Surrogate-model predictions

{"formula": "germanium", "case": "Zn_Ge-Ni_i pair", "xc": "ML-HSE06", "pair binding energy (Zn_Ge(-2) + Ni_i(0) + h⁺ → Zn_Ge–Ni_i(-1)) [eV]": 0.69}
{"formula": "wurtzite GaN", "case": "substitutional Br on the N site and an interstitial Cu atom side by side", "xc": "ML-estimated HSE06", "binding energy, neutral complex from neutral partners [eV]": 1.03}
{"formula": "monoclinic HfO2", "sg": "P21/c", "case": "La_Hf-Te_O complex", "xc": "estimated HSE06", "binding energy (positive if they attract) (La_Hf(-1) + Te_O(0) → La_Hf–Te_O(-1)) [eV]": 0.58}
{"formula": "3C-SiC", "case": "Cl on C's site next to O on C's site", "xc": "ML-estimated HSE06", "energy gain upon Cl_C(+1) + O_C(+2) → Cl_C–O_C(+3) [eV]": 0.15}
{"formula": "silicon", "case": "F-on-Si substitution directly beside a single Se atom replacing Si", "xc": "ML-estimated HSE06", "binding energy (positive if they attract) (F_Si(0) + Se_Si(0) → F_Si–Se_Si(0)) [eV]": 2.7}
{"formula": "zinc-blende GaAs", "case": "La_Ga-Be_i complex", "xc": "ML-HSE06", "pair binding energy at total charge 0 [eV]": 0.27}
{"formula": "wurtzite AlN", "case": "Si_Al-K_i pair", "xc": "ML-predicted HSE06", "reaction energy gain for Si_Al(+1) + K_i(+1) → Si_Al–K_i(+2) [eV]": -0.5}
{"formula": "theta-Al2O3", "case": "interstitial Cu atom paired with one B atom in place of a host Al atom at nearest-neighbour distance", "xc": "surrogate HSE06", "complex binding energy with E_F at the conduction band's bottom [eV]": 1.24}
{"formula": "cubic In2O3", "case": "interstitial H beside Al in place of one In atom", "xc": "surrogate HSE06", "Fermi-level-dependent binding energy at mid-gap [eV]": 0.23}
{"formula": "HfZrO4", "sg": "Pc", "case": "C on Hf's site next to In on Zr's site, an ordered alloy", "xc": "ML-HSE06", "complex binding energy for total charge +1 [eV]": 0.78}
{"formula": "monoclinic ZrO2", "sg": "P21/c", "case": "Fe in place of one Zr atom next to interstitial N", "xc": "ML-predicted HSE06", "binding energy (positive if they attract) (Fe_Zr(0) + N_i(+3) → Fe_Zr–N_i(+3)) [eV]": 1.07}
{"formula": "rhombohedral LaAlO3", "case": "complex of Be at a site normally held by Al and the Sb-on-Al substitution at nearest-neighbour separation", "xc": "ML-predicted HSE06", "pair binding energy for a Fermi level at the valence band's top [eV]": -0.27}
{"formula": "fluorite CaF2", "case": "C_i defect with the V_F defect as its nearest neighbour", "xc": "ML-predicted HSE06", "defect-pair binding energy for v_F(-1) + C_i(-1) → v_F–C_i(-2) [eV]": 0.49}
{"formula": "wurtzite ZnO", "case": "N_O-Te_O pair", "xc": "surrogate HSE06", "binding energy, neutral complex from neutral partners [eV]": 0.39}
{"formula": "bulk hexagonal BN", "case": "Se-on-N substitution in the first coordination shell of an interstitial H atom", "xc": "ML-predicted HSE06", "E_B (neutral) [eV]": 4.52}
{"formula": "zinc-blende SiGe", "case": "In_Si-O_i pair, an ordered alloy", "xc": "estimated HSE06", "binding energy of the pair in charge state -1 [eV]": -0.06}
{"formula": "bulk 2H-WSe2", "case": "nearest-neighbour pair of the Nb-on-W substitution and interstitial K", "xc": "estimated HSE06", "binding energy (Fermi level at the valence band's top) [eV]": 0.39}
{"formula": "α-quartz SiO2", "sg": "P3221", "case": "Se substituting for O adjacent to Re on the Si sublattice", "xc": "ML-predicted HSE06", "binding energy (positive if they attract) (Re_Si(+2) + Se_O(0) → Re_Si–Se_O(+2)) [eV]": 1.02}